A fitted model's guesses for possibly hypothetical materials (not calculations).

| Compound | Space group | System | Method | Solution energy referenced to the solute's elemental chemical potential [eV] |
|---|---|---|---|---|
| Mo | - | dilute Ga solute | ML-r²SCAN | -0.2 |
| Al | R-3m | dilute Ge solute | ML-r2SCAN+rVV10 | 0.7 |